Approximate values from a learned model for materials that may not exist (not first-principles results):

ML-r2SCAN, quasi-harmonic to first order run on La5Ti [F-43m] finished: average linear CTE at 300 K (r2SCAN) = 12.9 ppm/K